Compound  Symmetry  Method  Result
triclinic Ag₂NbV₂S₆  P1̄  ML-HSE06  optical permittivity ε_opt 10.7
Cd2TeSe  Cm  ML-HSE06  optical permittivity ε_opt 6.65
orthorhombic Sc₂BC₂F  Pnma  ML-r2SCAN  optical permittivity ε_opt 8.6
orthorhombic Mg₂(AsO₄)Cl  Pbcm  ML-r2SCAN  optical permittivity ε_opt 2.83
Ba2ZnSbN  P21/m  ML-HSE06  optical permittivity ε_opt 8.2
monoclinic CaV₂O(AsO₄)₂  P2₁/c  ML-HSE06  optical permittivity ε_opt 3.76
trigonal Li₂BaSrH₆  P3m1  ML-r2SCAN  electronic dielectric permittivity εel (r2SCAN meta-GGA) 3.90
monoclinic Na₄Mg₂Sn₃Ge₂I₁₂Cl₆  P2₁/c  ML-r2SCAN  electronic dielectric permittivity εel (r2SCAN meta-GGA) 4.60
Ag2ZnSiS4  Pc  ML-HSE06  optical permittivity ε_opt 5.40
Sn2SSe  R3m  ML-HSE06  optical permittivity ε_opt 11.1
orthorhombic AlAsF₄  Pnma  ML-HSE06  optical permittivity ε_opt 2.43
BaPtNpO6  P312  ML-HSE06  optical permittivity ε_opt 4.31